Values estimated by a neural network for real and hypothetical materials.

ML-r2SCAN and r2SCAN+rVV10 run on C₂Fr₂O₅Sr (P1, #1) finished: high-frequency dielectric constant = 2.73
ML-DFT (r2SCAN) run on N₄O₉Si₆Zn₃ (Pnnm, #58) finished: high-frequency dielectric constant = 2.91
ML-DFT (r2SCAN) run on Ba₉Cl₁₇F₂Nb₂P₃ (P1̄, #2) finished: electronic dielectric permittivity ε_el (r2SCAN meta-GGA) = 3.79
ML-hybrid DFT (HSE06) run on KRbNa2O2 (Pmc21) finished: high-frequency dielectric constant = 2.88
ML-r2SCAN+U and HSE06 run on Dy₂MnNiO₆ (P2₁/c, #14) finished: high-frequency dielectric constant = 5.32
ML-DFT (r2SCAN) run on AlAs₂CdNa (Cmc2₁, #36) finished: electronic dielectric permittivity ε_el (r2SCAN meta-GGA) = 9.2
ML-r2SCAN+rVV10 and PBEsol+U run on As₂CaMgMn (Ibam, #72) finished: high-frequency dielectric constant = 10.1
ML-DFT (r2SCAN) run on SiI2Cl2 (P21/c) finished: electronic dielectric permittivity ε_el (r2SCAN meta-GGA) = 3.05
ML-DFT (r2SCAN) run on Ca₇MgO₁₆Zn₈ (P1, #1) finished: high-frequency dielectric constant = 3.75
ML-r2SCAN and r2SCAN+rVV10 run on C₆H₁₄Cl₂N₂O₂Zn (P1̄, #2) finished: high-frequency dielectric constant = 2.52
ML-hybrid DFT (HSE06) run on Sr₃H₅Au₃C₅N₁₄ (I4mm, #107) finished: high-frequency dielectric constant = 3.59
ML-DFT (r2SCAN) run on Cs2CaSrCl6 (Fm-3m) finished: electronic dielectric permittivity ε_el (r2SCAN meta-GGA) = 2.60